Machine-learning estimates, not calculations

- GaAs in F4̄3m, interstitial C diffusion, zinc-blende, doubly positive: ML-predicted r²SCAN migration barrier 0.97 eV
- SiC in F-43m, Bi migration by the vacancy mechanism, 3C, on C's site, paired with a vacancy of C, charge +1: ML-predicted HSE06 migration barrier 6.56 eV
- LaAlO3 in R-3c, Ta migration by the interstitial mechanism, rhombohedral, charge +3: surrogate r²SCAN migration barrier 2.04 eV
- AlN in P6₃mc, interstitial Bi diffusion, wurtzite, singly negative: surrogate r²SCAN migration barrier 1.64 eV